Ag2Mg2GeSeS4 (#87) / ML-evGW0 / predicted energy band gap 2.54 eV
Cr(SO4)F (C2/c) / ML-HSE06 / predicted energy band gap 4.67 eV
ordered Mn3Cr2Si1.5Ge1.5O12 (#1) / ML-HSE06 / predicted energy band gap 3.40 eV
In7I8 (#12) / ML-G0W0 with spin-orbit coupling / predicted energy band gap 1.27 eV